Within ML-r2SCAN+rVV10, Tl$_{2}$SnSe$_{4}$ (No. 1) is found to have a Poisson ratio of 0.32.

Rh$_{3}$Ag$_{2}$F (No. 123) was studied in ML-r²SCAN, where its Poisson ratio equals 0.35.

Ca$_{2}$MgRhO$_{6}$ (No. 12) was studied in ML-r²SCAN, where its Poisson ratio equals 0.32.

Within ML-r2SCAN+rVV10, Ba2Pr4Te3S3 (P1) is found to have a Poisson ratio of 0.28.

Mn2Fe2Ni2ZrAl (P-4m2) was studied in ML-r²SCAN, where its Poisson ratio equals 0.29.

PdSnSe4 (C2/m) was studied in ML-r2SCAN+rVV10, where its Poisson ratio equals 0.26.

Within ML-r²SCAN, Sr8Ag3N (C222) is found to have a Poisson ratio of 0.29.

Er3Pd8Sb4 (Fm-3m) was studied in ML-r²SCAN, where its Poisson ratio equals 0.38.

Ra3Sr3As2O14 (R3m) was studied in ML-r²SCAN, where its Poisson ratio equals 0.31.

Ca$_{2}$ScGa$_{4}$Ni$_{2}$Pt (No. 10) was studied in ML-r²SCAN, where its Poisson ratio equals 0.31.

Within ML-r²SCAN, La2Pd4SnSb3 (P-4m2) is found to have a Poisson ratio of 0.37.

Within ML-r²SCAN, Co$_{3}$Ta$_{5}$Sb (No. 166) is found to have a Poisson ratio of 0.32.